These calculated values have been blurred a little, so none is exact

Within approximate HSE06, magnesium in place of one scandium atom in cubic Sc2O3 is found to have a 0/-1 thermodynamic level (from VBM) of 1.53 eV.
Within approximate HSE06, F occupying one O site immediately neighbouring Mg at a site normally held by Hf in HfZrO4 in Pc (an ordered alloy) (remark: the host may rearrange around Mg_Hf(0)) is found to have a binding energy with pair and constituents neutral of 5.24 eV.